At the ML-r2SCAN+rVV10 level, Ca3 Mg2 O15 Pb10 in Pnma (at T = 300 K) shows a median free path (heat carriers) of 26.2 nm.

At the ML-DFT (r2SCAN) level, O5 P1 V1 in Pnma (at T = 300 K) shows a median free path (heat carriers) of 16.9 nm.

At the ML-r2SCAN+U level, Gd2ZrO5 in Cmcm (at 300 K) shows a median free path (heat carriers) of 63 nm.

At the ML-DFT (r2SCAN) level, Al2 N4 Sr3 in Pnna (at T = 300 K) shows a median free path (heat carriers) of 10.3 nm.

According to ML-DFT (r2SCAN), Cl1 Dy1 O3 S1 in Pnma (at T = 300 K) has a median free path (heat carriers) of 15.4 nm.

At the ML-DFT (r2SCAN) level, Bi5 N1 O2 S4 in C2/m (at T = 300 K) shows a median free path (heat carriers) of 8.8 nm.

At the ML-r2SCAN+rVV10 level, S4 Sn1 Sr2 in P2₁/c (at T = 300 K) shows a median free path (heat carriers) of 11.5 nm.

At the ML-DFT (r2SCAN) level, I1 O6 Pt1 Rb1 in P312 (at T = 300 K) shows a median free path (heat carriers) of 21.9 nm.

At the ML-r2SCAN+rVV10 level, B1 Br3 P4 S3 in P2₁/m (at T = 300 K) shows a median free path (heat carriers) of 9.4 nm.

At the ML-DFT (r2SCAN) level, Ga1 Na1 Pt2 Se4 in I4̄2m (at T = 300 K) shows a median free path (heat carriers) of 17.5 nm.

According to ML-r2SCAN+U, WAlBr6 in R-3 (at 300 K) has a median free path (heat carriers) of 22.8 nm.

According to ML-DFT (r2SCAN), ordered Ba₀.₂₅Sr₀.₇₅O in Cmmm (at T = 300 K) has a median free path (heat carriers) of 38 nm.

According to ML-DFT (r2SCAN), Fe1 Li1 Nb1 Si1 in F4̄3m (at T = 300 K) has a median free path (heat carriers) of 49 nm.

According to ML-DFT (r2SCAN), Br1 Cl2 In3 O6 Pd1 Pt2 in R3 (at T = 300 K) has a median free path (heat carriers) of 48 nm.

At the ML-DFT (r2SCAN) level, B1 C14 N1 Si16 in P4̄2m (at T = 300 K) shows a median free path (heat carriers) of 478 nm.

According to ML-r2SCAN+rVV10, Ba1 Be2 Te3 in P3̄m1 (at T = 300 K) has a median free path (heat carriers) of 13.3 nm.

At the ML-r2SCAN+rVV10 level, Cs1 Fr1 Li2 S1 Te1 in Imm2 (at T = 300 K) shows a median free path (heat carriers) of 11.2 nm.

According to ML-r2SCAN+U, Nb1 O16 Zr7 in P1 (at T = 300 K) has a median free path (heat carriers) of 33.5 nm.

At the ML-r2SCAN+rVV10 level, GeAs2S6 in R3 (at 300 K) shows a median free path (heat carriers) of 48 nm.

According to ML-r2SCAN+rVV10, S1 Se1 Sr4 Te2 in Pmmn (at T = 300 K) has a median free path (heat carriers) of 28.7 nm.

At the ML-r2SCAN+rVV10 level, Hf2 Nd2 O5 Se2 in I4/mmm (at T = 300 K) shows a median free path (heat carriers) of 41 nm.

According to ML-DFT (r2SCAN), Eu1 I1 La2 O4 in P4/mmm (at T = 300 K) has a median free path (heat carriers) of 14.9 nm.

At the ML-r2SCAN+rVV10 level, As1 Cs1 Ge1 Se1 in P2₁ (at T = 300 K) shows a median free path (heat carriers) of 7.6 nm.

According to ML-DFT (r2SCAN), Bi1 C2 Na1 O6 in Pmc2₁ (at T = 300 K) has a median free path (heat carriers) of 8.0 nm.